Surrogate-model predictions

ML-HSE06 run on ceria (CeO₂) (Fm3̄m), defect pair of substitutional nitrogen on the oxygen site and substitutional silicon on the oxygen site (NO–SiO) finished: pairing energy (N_O[+2] + Si_O[+6] -> (N_O-Si_O)[+8], positive = bound) = -0.3 eV
ML-estimated HSE06 run on hexagonal boron nitride, defect pair of substitutional beryllium on the boron site and substitutional lutetium on the boron site (BeB–LuB) finished: pairing energy (Be_B[0] + Lu_B[+1] -> (Be_B-Lu_B)[+1], positive = bound) = 1.84 eV